Rh2IrAl [I4/mmm] by ML-r2SCAN, from the Fermi surface -> mean plasma frequency 4.53 eV
PbTiO3/KNbO3 heterojunction, (001) orientation, at the in-plane lattice constant of GdScO3 by an ML model of a dielectric-dependent hybrid with spin–orbit coupling (remark: this method failed a lab check) -> hole barrier from the first layer into the second 1.01 eV
CdSSe (Se content 6.25%)/Hg0.3125Zn0.6875S0.5Se0.5 heterojunction, (001) orientation, at the in-plane lattice constant of InP by ML-HSE06 with spin–orbit coupling (remark: this method failed a lab check) -> hole barrier from the first layer into the second -0.58 eV
In2GeS [P4332] by ML-r2SCAN meta-GGA -> mean lattice thermal conductivity with one isotope of each element at 300 K by the Boltzmann equation in r2SCAN 7.2 W/(m K)
NiAuAs [P4/nmm] by ML-r2SCAN meta-GGA -> plasma frequency 4.99 eV
CuAu (101)/wurtzite-structured ZnO (10−10) by ML-r2SCAN+rVV10 with HSE06 band edges -> electron barrier 0.45 eV
ZnMgCe7O16 [P1] by ML-PBE0 -> electronic permittivity 5.03
Pt (001)/TaN (001) (rock salt type) by ML-r2SCAN+rVV10 (remark: this method failed a lab check) -> work of separation 4.29 J/m²
Cs5GeBiAs2 [P21/c], temperature: 300 by ML-r2SCAN meta-GGA -> mean lattice thermal conductivity with one isotope of each element at 300 K by the Boltzmann equation in r2SCAN 0.240 W/(m K)
HfTe2/single-layer ZrSe2 junction by ML-r2SCAN+rVV10 with HSE06 band edges (remark: this method failed a lab check) -> electron barrier 0.23 eV
C2/c Y2MoO6(010) on I-42d CuAlTe2(110) by ML-r2SCAN+rVV10 with HSE06 band edges -> valence offset (film less substrate) -2.78 eV
Fm-3m BaF2 (111) grown on P3121 AlPO4 (0001) by ML-r2SCAN+rVV10 with HSE06 band edges -> valence offset (film less substrate) -0.82 eV
Ba3Sc2Se5S (1 0 0) [P4/mmm], from the bulk band edges by ML-r2SCAN meta-GGA -> ionization energy 4.69 eV
InLaAl2O6 [R3] by ML-HSE06 hybrid DFT -> predicted band gap 5.28 eV
ZrBi2 [Pnma], (010) surface by ML-r2SCAN+rVV10 -> work function 4.34 eV
Ni2BaFeSi4O12 [C2] by ML-HSE06 hybrid DFT -> electronic permittivity 3.06